A fitted model's guesses for possibly hypothetical materials (not simulated directly).

Calculations on CsDy7NbCl27 (cesium dysprosium niobium chloride) (R-3) with ML-r²SCAN+rVV10 shifted to the HSE06 gap yield a real part of the refractive index at 589 nm with the electric field perpendicular to c of 1.90.
With ML-r²SCAN+U shifted to the HSE06 gap, we obtain for Ba4CoO6 (barium cobalt oxide) (R-3c) a real part of the refractive index at 589 nm with the electric field perpendicular to c of 2.36.
With ML-r²SCAN shifted to the HSE06 gap + SOC, we obtain for Li6UO6 (R-3) a real part of the refractive index at 589 nm with the electric field perpendicular to c of 1.80.
With ML-r²SCAN+U shifted to the HSE06 gap, we obtain for CrInSO6 (P-31c) a real part of the refractive index at 589 nm with the electric field perpendicular to c of 2.01.